Estimated by a model fitted to DFT

[estimated HSE06] SiGe, ordered as zinc blende (the real alloy is random), manganese on the silicon site next to interstitial fluorine (remark: shallow levels aren't counted): +1/0 level, VBM-referenced = 0.2 eV
[surrogate HSE06] HfZrO4 (space group Pc), complex of Y at a Hf site and a Zn atom occupying a Hf site, an ordered alloy: pair binding energy for a Fermi level at the conduction band's bottom = -0.35 eV
[ML-HSE06] wurtzite AlN, La_Al-C_i pair: binding energy (positive if they attract) (La_Al(0) + C_i(0) → La_Al–C_i(0)) = 0.6 eV
[ML-estimated HSE06] HfO2 (space group Pca21), Ru migration by the interstitial mechanism, polar orthorhombic, charge +2: migration enthalpy = 3.28 eV
[ML-estimated HSE06] zinc-blende InP, single Si atom replacing P and the Cr_i defect side by side: fixed-charge binding energy for Si_P(-1) + Cr_i(+2) → Si_P–Cr_i(+1) = 1.01 eV
[ML-HSE06] rhombohedral LaAlO3, Sr_Al substitutional defect in the first coordination shell of a single Cl atom replacing O (remark: shallow levels aren't counted): transition level for +4/+3 relative to the VBM = 0.02 eV
[ML-r2SCAN] Sc2O3, Sb_int [+5], bixbyite: energy barrier for diffusion (excluding formation) = 2.41 eV
[ML-HSE06] diamond-cubic Ge, interstitial H next to interstitial Ni (remark: shallow levels aren't counted): E(+1/-1) − E_VBM = 0.32 eV
[ML-HSE06] α-Al2O3 (space group R-3c), interstitial Cu next to interstitial Cu (remark: shallow levels aren't counted): E(+4/+3) − E_VBM = 2.1 eV
[ML-estimated HSE06] monoclinic ZrO2, complex of a Ba_Zr substitution and a Hf atom occupying a Zr site: energy released by the reaction Ba_Zr(-2) + Hf_Zr(0) → Ba_Zr–Hf_Zr(-2) = 0.03 eV
[estimated HSE06] silicon, single Ni interstitial and an extra Cr atom between lattice sites on neighbouring sites: binding energy, neutral complex from neutral partners = 0.3 eV
[estimated r2SCAN] GaSb, Mo on interstitial sites in the +1 charge state, zinc-blende: long-range migration barrier = 0.87 eV